KGe2Si5Sb (R3m) | ML-r2SCAN+rVV10 | formation energy from the elements -0.02 eV/atom
Ba2LaTi3O9 (P-3c1) | ML-r2SCAN+U | formation energy from the elements -3.49 eV/atom
Ti₃Cr₂₃B₆C₆ (R3m) | ML-r2SCAN meta-GGA | formation energy from the elements -0.14 eV/atom
Sr2PtTaS6 (P-3m1) | ML-r2SCAN meta-GGA | formation energy from the elements -1.40 eV/atom
P₅AsMo₂ (P2₁/m) | ML-r2SCAN+rVV10 | formation energy from the elements -0.39 eV/atom
Li3Fe3Os2O12 (P1) | ML-r2SCAN meta-GGA | formation energy from the elements -1.56 eV/atom
Mn₂Al₃GaFe₂ (C2/m) | ML-r2SCAN meta-GGA | formation energy from the elements -0.20 eV/atom
InMo3Re3Te6Se2 (R3) | ML-r2SCAN+rVV10 | formation energy from the elements -0.27 eV/atom